Within ML-r2SCAN meta-GGA, Ti₄FeCo (F4̄3m) is found to have a plasma energy of 1.58 eV. Within ML-r2SCAN meta-GGA, La₅ScSn₅Pd₉ (P1) is found to have a plasma energy of 2.05 eV. La₂In₄Co₅Ag₂Pd₂ (P6₃/mmc) was studied in ML-r2SCAN meta-GGA, where its plasma energy equals 2.68 eV. HoHfB₄ (Cmmm) was studied in ML-r2SCAN meta-GGA, where its Drude plasma frequency calculated with r2SCAN equals 4.52 eV. Within ML-r2SCAN meta-GGA, TiPd₇ (I4/mmm) is found to have a plasma energy of 4.00 eV. Ca₅Ga₇GePt₂Rh₁₃ (P6̄m2) was studied in ML-r2SCAN meta-GGA, where its plasma energy equals 3.25 eV. Within ML-r2SCAN meta-GGA, Ga₁₂AlSn₂Sb (Pmmm) is found to have a plasma energy of 8.56 eV. Within ML-r2SCAN meta-GGA, Tb₅Al₃ (P6₃/mcm) is found to have a plasma energy of 1.87 eV.